ML estimates for real and hypothetical materials (not first-principles results):

ML-r2SCAN predicts that a (10-10) slab of Al3Pt3Rh3V (space group R-3m) has an electron work function of 4.7 eV.
ML-r2SCAN predicts that the (041) surface of Ir5Ga3 (space group Pbam) has an electron work function of 5.1 eV.